compound & space group & case & method & remark & result \\
\hline
tantalum disulfide on 4H-SiC (0001) & - & - & ML-r²SCAN & - & interface energy 1.4 J/m² \\
single-layer molybdenum disulfide/ruthenium (0001) interface & - & - & ML-r²SCAN+rVV10 with HSE06 band edges & this method failed a lab check & electron barrier 0.7 eV \\
amorphous Zn57Ti22In14Se7 oxide & - & - & ML-r²SCAN+rVV10 & a learned potential made the glass & Young's modulus 96 GPa \\
Sc2TeSe2 & Immm & Mn on Sc's site & ML-r²SCAN+rVV10 with HSE06 band edges & further charges may be stable & transition level above valence band (0/-1) 0.2 eV \\
orthorhombic Ta$_{5}$Be & Cmmm, no. 65 & - & ML-r²SCAN & - & formation energy 0.0 eV/atom \\
Au$_{3}$La/amorphous hafnium oxide stack & - & - & ML-r²SCAN & a learned potential made the glass; this method failed a lab check & effective work function 3.6 eV \\
tetragonal Ga (elemental gallium) & I4/mmm, no. 139 & gallium vacancy ($\mathrm{v_{Ga}}$) diffusion, path: the easiest & ML-r²SCAN on a learned potential's paths & - & migration barrier 0.2 eV \\
cubic Sr$_{4}$NiGe$_{3}$ & Im$\bar{3}$m, no. 229 & - & ML-r²SCAN & - & shear modulus 26 GPa \\